Surrogate-model predictions

[estimated r2SCAN+rVV10] cubic tantalum carbide (100)/rhombohedral SnSb2Te4(0001) junction (remark: this method failed a lab check: work of separation): work of separation (WoS) = 0.68 J/m2
[estimated r2SCAN+rVV10] cubic sodium fluoride (100)/tetragonal lanthanum fluorosulfide (101) junction: work of separation (WoS) = 0.34 J/m2
[estimated r2SCAN+rVV10] rhombohedral nickel subsulfide (10-11)/tetragonal magnesium germanium phosphide (001) junction (remark: this method failed a lab check: work of separation): work of separation (WoS) = 1.51 J/m2
[estimated r2SCAN+rVV10] hexagonal hafnium diboride (0001)/silicon carbide (111)A [F-43m] junction (remark: this method failed a lab check: work of separation): work of separation (WoS) = 5.33 J/m2
[estimated r2SCAN+rVV10] cubic HoTl(111)/cubic indium antimonide (111)A junction (remark: this method failed a lab check: work of separation): work of separation (WoS) = 1.78 J/m2
[estimated r2SCAN+rVV10] hexagonal BaAg5(11-21)/rhombohedral Mo3Te4(10-11) junction: work of separation (WoS) = 1.36 J/m2
[estimated r2SCAN+rVV10] P6/mmm YCu5(0001) on P-4m2 AlInAs2(001) [zincblende (100)] (remark: this method failed a lab check: work of separation): work of separation (WoS) = 1.8 J/m2
[estimated r2SCAN+rVV10] tetragonal cobalt distannide (110)/orthorhombic Cs2P3(111) junction (remark: this method failed a lab check: work of separation): work of separation (WoS) = 0.46 J/m2
[estimated r2SCAN+rVV10] hexagonal YGa2(10-11)/orthorhombic platinum silicide (101) junction: work of separation (WoS) = 2.48 J/m2
[estimated r2SCAN+rVV10] silver(111) bonded to lithium fluoride (110) (remark: this method failed a lab check: a work of adhesion's change between two substrates): interfacial cleavage energy = 0.47 J/m2
[estimated r2SCAN+rVV10] cubic lanthanum hexaboride (111)/monoclinic arsenic telluride (100) junction (remark: this method failed a lab check: work of separation): work of separation (WoS) = 0.45 J/m2
[estimated r2SCAN+rVV10] Fd-3m ZnAl2O4(110) on P-43m Cu3TaSe4(110): work of separation (WoS) = 1.17 J/m2
[estimated r2SCAN+rVV10] hexagonal Ru2B3(10-10)/cubic SrMg(110) junction: work of separation (WoS) = 2.64 J/m2
[estimated r2SCAN+rVV10] P63/mmc Zn(10-10) on P63/mmc ZrNi3(0001): work of separation (WoS) = 3.25 J/m2
[estimated r2SCAN+rVV10] cubic potassium magnesium hydride (110)/tetragonal neodymium oxytelluride (103) junction: work of separation (WoS) = 0.83 J/m2
[estimated r2SCAN+rVV10] hexagonal PtSb(10-10)/monoclinic neodymium disulfide (010) junction (remark: this method failed a lab check: work of separation): work of separation (WoS) = 0.67 J/m2
[estimated r2SCAN+rVV10] C2/m Ni3Sn4(100) on Pm-3m TiIr3(110): work of separation (WoS) = 4.35 J/m2
[estimated r2SCAN+rVV10] orthorhombic Y3Ge5(010)/cubic thorium mononitride (100) junction: work of separation (WoS) = 1.62 J/m2
[estimated r2SCAN+rVV10] P6/mmm VB2(10-11) on F-43m CdS(111)A (remark: this method failed a lab check: work of separation): work of separation (WoS) = 1.22 J/m2
[estimated r2SCAN+rVV10] orthorhombic Ba2PdF6(100)/tetragonal AgLaOS(001) junction: work of separation (WoS) = 0.58 J/m2
[estimated r2SCAN+rVV10] cubic lead(100)/rhombohedral gallium germanium telluride (0001) junction (remark: this method failed a lab check: work of separation): work of separation (WoS) = 0.34 J/m2
[estimated r2SCAN+rVV10] tetragonal tin(110)/tetragonal yttrium phosphate (100) junction (remark: this method failed a lab check: work of separation): work of separation (WoS) = 0.48 J/m2
[estimated r2SCAN+rVV10] cubic iron(110)/cubic lead(111) junction: work of separation (WoS) = 2.41 J/m2
[estimated r2SCAN+rVV10] cubic TmAu(110)/rhombohedral Zr3O(0001) junction: work of separation (WoS) = 2.96 J/m2